Surrogate-model predictions for materials that may not exist (not calculations)

single-layer HfS2 on a NiAl(110) electrode by ML-r2SCAN+rVV10 with HSE06 band edges (remark: this method failed a lab check) => Schottky barrier Φn 0.31 eV